Machine-learning estimates for possibly hypothetical materials (not simulated directly).

ML-r²SCAN+rVV10 predicts that a-In₉Ge₄₄Te₁₅Se₃₂ (remark: a learned potential made the glass) has an elastic modulus of 34 GPa.
ML-r²SCAN+rVV10 gives amorphous As54Se46 (remark: a learned potential made the glass) an elastic modulus of 16 GPa.
ML-r²SCAN+rVV10 gives a-W₄Si₂₂S₇₄ (remark: a learned potential made the glass) an elastic modulus of 12 GPa.
ML-r²SCAN+rVV10 gives a-Ge₄₇Te₉Se₄₄ (remark: a learned potential made the glass) an elastic modulus of 28 GPa.
ML-r²SCAN+rVV10 gives a-(Al₂O₃)₀.₅₀₄(HfO₂)₀.₄₂₅(Y₂O₃)₀.₀₇₁ (remark: a learned potential made the glass) an elastic modulus of 148 GPa.
ML-r²SCAN+rVV10 gives a-Ta₀.₃₉Al₀.₃₅Si₀.₂₆O₁.₂₃N₀.₅₂₇ (remark: a learned potential made the glass) an elastic modulus of 135 GPa.
ML-r²SCAN+rVV10 gives a-Ge₅₄Sb₁₈S₂₈ (remark: a learned potential made the glass) an elastic modulus of 48 GPa.
ML-r²SCAN+rVV10 predicts that a-Al₃₉Se₂₉S₃₂ (remark: a learned potential made the glass) has an elastic modulus of 42 GPa.
ML-r²SCAN+rVV10 predicts that a-Si₇₇H₂₃ (at.%, 1.901 g/cm3) (remark: a learned potential made the glass) has an elastic modulus of 68 GPa.
ML-r²SCAN gives amorphous Co67B15Ge6Zr12 (remark: a learned potential made the glass; the modulus is about 15% above a fully relaxed glass's) an elastic modulus of 155 GPa.
ML-r²SCAN+rVV10 predicts that a-Ge₂₇Te₂₉Se₄₄ (remark: a learned potential made the glass) has an elastic modulus of 17 GPa.
ML-r²SCAN+rVV10 gives a-(HfO₂)₀.₆₇₅(La₂O₃)₀.₂₁₉(B₂O₃)₀.₁₀₆ (remark: a learned potential made the glass) an elastic modulus of 105 GPa.
ML-r²SCAN+rVV10 predicts that amorphous Ti66Si23Nb7Ca4 oxide (remark: a learned potential made the glass) has an elastic modulus of 96 GPa.
ML-r²SCAN+rVV10 gives amorphous Hf61Li29Al10 oxide (remark: a learned potential made the glass) an elastic modulus of 131 GPa.
ML-r²SCAN+rVV10 predicts that amorphous Ga78Si16N6 oxide (remark: a learned potential made the glass) has an elastic modulus of 100 GPa.
ML-r²SCAN+rVV10 gives amorphous Ga58Zr37La5 oxide (remark: a learned potential made the glass) an elastic modulus of 118 GPa.
ML-r²SCAN+rVV10 predicts that a-In₃₀Si₁₇Sb₄₅Te₈ (remark: a learned potential made the glass) has an elastic modulus of 42 GPa.
ML-r²SCAN gives amorphous In₄₆Ti₄₄Zr₁₀ alloy (remark: a learned potential made the glass; the modulus is about 15% above a fully relaxed glass's) an elastic modulus of 76 GPa.
ML-r²SCAN+rVV10 predicts that amorphous Hf34Zr27La27Al12 oxide (remark: a learned potential made the glass) has an elastic modulus of 119 GPa.
ML-r²SCAN+rVV10 predicts that amorphous In53Ga40W7 oxide (remark: a learned potential made the glass) has an elastic modulus of 105 GPa.
ML-r²SCAN+rVV10 predicts that a-Y₄₈O₇H₄₅ (1.941 g/cm3) (remark: a learned potential made the glass) has an elastic modulus of 63 GPa.
ML-r²SCAN+rVV10 predicts that a-Si₃₂C₅₈H₁₀ (at.%, 2.279 g/cm3) (remark: a learned potential made the glass) has an elastic modulus of 177 GPa.
ML-r²SCAN+rVV10 gives a-Ba₇₈H₂₂ (2.240 g/cm3) (remark: a learned potential made the glass) an elastic modulus of 25 GPa.
ML-r²SCAN+rVV10 predicts that a-Ge₆₃N₃₇ (2.608 g/cm3) (remark: a learned potential made the glass) has an elastic modulus of 141 GPa.
ML-r²SCAN+rVV10 gives a-(SiO₂)₀.₇₂₆(B₂O₃)₀.₁₅₃(Li₂O)₀.₀₆₄(P₂O₅)₀.₀₅₇ (remark: a learned potential made the glass) an elastic modulus of 52 GPa.
ML-r²SCAN+rVV10 gives a-(Y₂O₃)₀.₃₈₃(HfO₂)₀.₄₉₆(Al₂O₃)₀.₁₂ (remark: a learned potential made the glass) an elastic modulus of 128 GPa.
ML-r²SCAN+rVV10 predicts that a-(Ta₂O₅)₀.₂₉₉(ZrO₂)₀.₄₅₅(TiO₂)₀.₂₄₇ (remark: a learned potential made the glass) has an elastic modulus of 110 GPa.
ML-r²SCAN+rVV10 predicts that a-Ge₂₈Se₃₇S₃₅ (remark: a learned potential made the glass) has an elastic modulus of 13 GPa.
ML-r²SCAN+rVV10 gives a-(SiO₂)₀.₆₄₇(P₂O₅)₀.₁₇₆(HfO₂)₀.₁₇₆ (remark: a learned potential made the glass) an elastic modulus of 64 GPa.
ML-r²SCAN+rVV10 gives amorphous As78Fe13P9 oxide (remark: a learned potential made the glass) an elastic modulus of 48 GPa.
ML-r²SCAN+rVV10 gives amorphous Si58Ge32Ta10 oxide (remark: a learned potential made the glass) an elastic modulus of 60 GPa.
ML-r²SCAN+rVV10 gives a-Hf₀.₅₆Al₀.₄₄O₁.₅₉₉N₀.₁₂ (remark: a learned potential made the glass) an elastic modulus of 158 GPa.